- platinum dialuminide contact to silicon (111): ML-r²SCAN with HSE06 band edges (remark: this method failed a lab check) electron barrier 0.7 eV
- ZrIr2 contact to gallium arsenide (110): ML-r²SCAN with HSE06 band edges (remark: this method failed a lab check) electron barrier 0.4 eV
- Mo3S4 on InAlAs2(001): ML-r²SCAN with HSE06 band edges (remark: this method failed a lab check) electron barrier 0.6 eV
- Nb3Pt contact to gallium nitride (10-10): ML-r²SCAN with HSE06 band edges (remark: this method failed a lab check) electron barrier 0.9 eV